Every entry in this file is a machine-learned estimate of what the listed functional would return, not a calculated or measured result. Some random noise has been added.

Applied to the first-neighbour pair formed by Ag occupying one Ga site and Cu occupying one Ga site in Ga2O3 (remark: all defects neutral), ML-estimated HSE06 gives the binding energy as about 0.7 eV.
The ML-estimated HSE06 result for the binding energy of one Si atom in place of a host O atom and the Cu monovacancy in adjacent positions in the cuprite Cu2O lattice (remark: all defects neutral) is about 1.2 eV.
Estimated neutral complex binding energy for a defect pair in monolayer WSe2 with a vacant Se site next to the O adatom (ML-estimated HSE06): 4.1 eV.
For the pair stabilization energy (energy saved by combining two neutral defects into a neutral complex) for an extra B atom between lattice sites and Bi on the N sublattice on neighbouring sites in bulk hexagonal BN, the ML-estimated HSE06 value is 4.0 eV.
The ML-estimated HSE06 functional places the defect-defect binding energy for an interstitial N atom immediately neighbouring the Re_Hf substitutional defect in polar orthorhombic HfO2 (remark: all defects neutral) at 2.7 eV.
